Estimates for ideal, clean interfaces

According to estimated r2SCAN+rVV10, Ti-terminated CaTiO3(010) covered by Ru(0001) (remark: this method failed a lab check: a work of adhesion's change between two substrates) has a reversible work per unit area to separate the interface into two free surfaces of 1.83 J m⁻².

According to estimated r2SCAN+rVV10, hexagonal Nb3S4(11-20)/trigonal HfTe2(0001) has a work per unit area to separate the interface into two free surfaces of 0.28 J m⁻².

According to estimated r2SCAN+rVV10, 1T'-MoTe2(001)/cubic C(110) (remark: this method failed a lab check: work of separation) has a work per unit area to separate the interface into two free surfaces of 0.54 J m⁻².

According to estimated r2SCAN+rVV10, WSi-terminated W5Si3(110) covered by Pt(001) (remark: this method has passed no lab check, and failed one on pairs that react) has a reversible work per unit area to separate the interface into two free surfaces of 5.38 J m⁻².